Estimates, from a fitted model

# ML-estimated Debye temperature [K]; ML-estimated melting point T_m [kelvin]; ML-estimated formation enthalpy [eV/atom]; ML-estimated thermal conductivity [W m⁻¹ K⁻¹]
H2KO8ScV2 | 390, 1182, -2.4, 2.41
PdRhZn | 310, 1465, -0.35, 37.9
Mn2.42Fe0.58P | 430, 1434, -0.44, 3.13
CaPbPd2 | 180, 1360, -0.64, 26.6
LaNb4Ti12 | 260, 1554, -0.03, 6.9
GeLi2Pt3 | 250, 1350, -0.62, 39.8
ZnGe2PbC4 [Pna21] | 350, 1241, 0.43, 11.6
Ca0.12Cd1.88Os2O7 [Fd-3m] | 420, 1590, -1.3, 3.91
Mo5Ge0.72N2.28 | 440, 2009, -0.31, 13.6
Ca2ZrS4 | 320, 1734, -2.1, 2.27
AuHgSr | 150, 1038, -0.61, 24.6
As2CoS2Sr2Zn2 | 260, 1432, -1.1, 1.50
Ru4SmSn12 | 260, 1400, -0.29, 3.95
Fe2PtSn2 | 260, 1270, -0.21, 9.7
ClH2O10Sb5Sr2 | 250, 1032, -1.8, 0.98
BMoSi | 720, 2211, -0.45, 30.0
Li2SnGe2H2O8 | 450, 1116, -1.9, 2.42
EuOPRu [P4/nmm] | 300, 1785, -2.0, 4.71
Hf3P4 | 350, 2277, -1.2, 5.2
Mn4SiP4H12O22 | 470, 867, -1.9, 1.70
EuIrSi | 220, 1877, -0.9, 5.6
copper strontium tin selenide (SrCu2SnSe4) [Ama2] | 220, 1096, -0.8, 0.83
Ta0.7Zr0.3 | 190, 2370, -0.04, 15.1
Fe0.24Au0.76 | 180, 1156, 0.04, 23.9